Surrogate-model predictions

[surrogate r2SCAN+rVV10] P213 RhSi(110) on P4/mmm FePd(101): work of separation (WoS) = 3.16 J m⁻²
[surrogate r2SCAN+rVV10] rhombohedral Ti8C5(0001)/rock-salt NdSb(100) junction: work of separation (WoS) = 2.28 J m⁻²
[surrogate r2SCAN+rVV10] tetragonal Nb3Si2(100)/bcc Nb(110) junction: work of separation (WoS) = 4.09 J m⁻²
[surrogate r2SCAN+rVV10] rhombohedral HgIn(01-12)/hexagonal MoSe2(0001) junction (remark: this method failed a lab check: work of separation): work of separation (WoS) = 0.48 J m⁻²
[surrogate r2SCAN+rVV10] tetragonal Mo2B(001)/monoclinic Sr2Ru3O10(10-1) junction: work of separation (WoS) = 5.38 J m⁻²
[surrogate r2SCAN+rVV10] Fm-3m Ar(100) on Pa-3 PtP2(100): work of separation (WoS) = 0.14 J m⁻²
[surrogate r2SCAN+rVV10] P6/mmm TaB2(0001) on Pnma YScO3(001) (remark: this method failed a lab check: work of separation): work of separation (WoS) = 2.37 J m⁻²
[surrogate r2SCAN+rVV10] rhombohedral RbSmO2(0001)/rhombohedral KLuS2(0001) junction: work of separation (WoS) = 0.7 J m⁻²